At the ML-r2SCAN level, the (110) surface of BeP2 (C2/c) (from the bulk band edges) shows an ionization potential (IP) of 5.3 eV. According to ML-r2SCAN+rVV10, a CaSnB$_2$S$_6$(010) slab (Pmc2$_1$, no. 26) (from the bulk band edges) has an ionization potential (IP) of 6.5 eV. According to ML-r2SCAN+U, a ScCrS$_3$(10-14) slab (R-3c, no. 167) (from the bulk band edges) has an ionization potential (IP) of 6.2 eV. At the ML-HSE06 level, an Os$_2$Se$_3$S(010) slab (Pnna, no. 52) (from the bulk band edges) shows an ionization potential (IP) of 5.5 eV.